Surrogate-model predictions

Compound; Symmetry; System; Method; Result
4H-SiC; -; 1NN complex of interstitial F with Lu on the C sublattice; ML-HSE06; binding energy, neutral complex from neutral partners 3.34 eV
alpha-quartz SiO2; -; Be_Si-Cu_Si pair; ML-HSE06; binding energy evaluated at mid-gap -0.58 eV
C; Fd-3m; first-neighbour pair formed by a vacancy left by a missing C atom and an interstitial N atom; surrogate HSE06; Fermi-level-dependent binding energy at the conduction band's bottom 4.31 eV
beta-Ga2O3; C2/m; In occupying one Ga site paired with C occupying one Ga site at nearest-neighbour distance; surrogate HSE06; E_B (neutral) 0.21 eV
HfZrO4; Pc; Mg on the Zr site next to Re in place of one Zr atom, an ordered alloy; surrogate HSE06; binding energy (positive if they attract) (Mg_Zr(-2) + Re_Zr(0) → Mg_Zr–Re_Zr(-2)) 0.11 eV
monoclinic hafnium oxide; -; defect pair of Ag replacing Hf and a vanadium interstitial; ML-estimated HSE; pair binding energy for Fermi energy at the conduction band edge (isolated defects minus complex) -0.07 eV
wurtzite ZnO; P63mc; single Cu atom replacing Zn next to the Ge-on-Zn substitution; ML-estimated HSE06; charge-conserving binding energy for Cu_Zn(0) + Ge_Zn(+2) → Cu_Zn–Ge_Zn(+2) 0.2 eV
diamond cubic Si; Fd-3m; nearest-neighbor pair of an extra, interstitial N atom and B in place of one Si atom; estimated HSE06; complex binding energy with E_F at the valence band's top 1.24 eV
β-Si3N4; P63/m; aluminum at a silicon site paired with an extra, interstitial iron atom; ML-estimated HSE06; energy gain upon Al_Si(0) + Fe_i(+2) → Al_Si–Fe_i(+2) 1.5 eV
hexagonal GaN; -; substitutional Ti on the Ga sublattice paired with a H atom at an interstitial site; ML-estimated HSE06; neutral binding energy 1.69 eV
α-Al2O3; -; nearest-neighbor pair of a Cu atom at an interstitial site and Na in place of one Al atom; ML-estimated HSE06; E_B (neutral) 9.99 eV
zinc-blende GaAs; F-43m; one F atom in an interstitial position in the first coordination shell of the S-on-As substitution; ML-estimated HSE06; neutral binding energy 1.79 eV